Surrogate-model predictions

* orthorhombic silver metasilicate (001) grown on orthorhombic aluminum tantalate (010): ML-r2SCAN+rVV10 interfacial work of separation 1.28 J/m²
* tetragonal iridium oxide (110) grown on cubic Li<sub>2</sub>AgSb(100): ML-r2SCAN+rVV10 (remark: this method failed a lab check: work of separation) interfacial work of separation 2.33 J/m²